Cu21Mn3Zr3O12(PO4)5 (P1) was studied in ML-DFT (r2SCAN), where its largest atomic moment equals 4.1 μB.

Within ML-DFT (r2SCAN), Sc2Ir5AlB2 (P4/mbm) is found to have a permittivity at 633 nm (ε2) of 20.0.